MgAgV (space group P-62m) by ML-r2SCAN meta-GGA => ratio of absorption cross-section to particle volume for a small sphere suspended in water at wavelengths of 700 to 1350 nm 4.00 μm²/μm³
La2Fe2Ge2As (space group C2/m) by ML-r2SCAN meta-GGA => E_coh 4.71 eV/atom
ScLa₂Sn (space group Cmcm) by ML-r2SCAN meta-GGA => ρλ along the most favorable axis 25.8 ×10⁻¹⁶ Ω m²
Y₂Li₂La₂CN (space group P4mm) by ML-r2SCAN meta-GGA => elastic modulus c11 99 GPa
ordered Ca₂VTe₁.₅Se₁.₅ (space group P3m1) by ML-r2SCAN+U => lowest energy among non-FM spin configurations, referenced to FM -47 meV per magnetic atom
NiF₂ (space group P4₂/mnm), O substitutional on F by ML-r2SCAN with HSE06 band edges (remark: further charges may be stable) => (0/1+) level's depth below the conduction band minimum 5.74 eV
MnAl₂Ge₂BiPd₂₆ (space group Cmmm) by ML-r2SCAN meta-GGA => mass density 11.1 g/cm^3
Nb₄RhIr₃ (space group Pmmm) by ML-r2SCAN meta-GGA => K 268 GPa
Sr(111) in contact with Ta₂C(011̄2) by ML-r2SCAN+rVV10 (remark: this method failed a lab check) => contact angle 0 deg
KAc₅S₈ (space group I4̄), absolute temperature 300 K by ML-r2SCAN+rVV10 => cutoff frequency for 90% of the phonon heat transport 94 cm^-1
Ag₉Ti₂O₈(SbO₃) (space group P1) by ML-r2SCAN meta-GGA => r2SCAN gap without SOC 0.65 eV
GdPtZn₂ (space group Pnma) by ML-r2SCAN+rVV10 => magnetization 0.985 T
Ag2AuGa (space group Amm2) by ML-r2SCAN meta-GGA => mass density 11.7 g/cm^3
K2PbSi3O9 (space group P63/m) by ML-r2SCAN meta-GGA => estimated dE_g/d ln V -4.83 eV
MgMoO₄ (space group C2/c) by ML-r2SCAN+rVV10 shifted to the HSE06 gap => refractive index at 589 nm 2.17
AsCrO4I (space group P212121) by ML-r2SCAN meta-GGA => refractive index n 2.12
MgNi₂IrC (space group P4/mmm) by ML-r2SCAN meta-GGA (remark: probably metallic, and in good metals electrons carry most of the heat) => minimum lattice thermal conductivity 1.20 W/(m·K)
Na₄As₃ (space group Pmmm) by ML-vdW-DF3-opt2 => average volume per atom 23.8 Å^3/atom
MgGa2N2 (space group R-3m) by ML-r2SCAN+SOC => SOC-corrected r2SCAN band gap 1.63 eV
Ca₁₂GaCu₂Pd₄ (space group Im3̄) by ML-r2SCAN meta-GGA => product of resistivity and mean free path 32.6 ×10⁻¹⁶ Ω m²
Sb₂Se₉ (space group C2/c) by ML-r2SCAN+rVV10 => average volume per atom 29.6 Å^3/atom
PtInS₄ (space group C2/m) by ML-r2SCAN+rVV10 => imaginary part of the interband dielectric function at 0.75 eV 5.7
Au₇GaAl₂ (space group I4/mmm) by ML-r2SCAN meta-GGA => product of resistivity and mean free path 11.5 ×10⁻¹⁶ Ω m²
CuIn2TeO6 (space group Pmm2) by ML-r2SCAN meta-GGA => v_m 2.99 km/s